crystal & symmetry & system & functional & remark & result \\
\hline
Y$_{5}$Si$_{3}$/AlP(110) metal-semiconductor junction & - & - & ML-r2SCAN with HSE06 band edges & this method failed a lab check & electron Schottky barrier 0.4 eV \\
RbGaSnF$_{6}$ & P3 & - & ML-DFT-r2SCAN & - & predicted band gap 4.9 eV \\
YNi$_{2}$P$_{2}$ & I4/mmm & - & ML-PBEsol + SOC & - & electrical resistivity at 300 K 18 μΩ·cm \\
BaCdSnTe$_{4}$ & Ama2 & vacant tellurium site & ML-DD-RSH-CAM & further charges may be stable & (+/0) charge transition level above the VBM 0.6 eV \\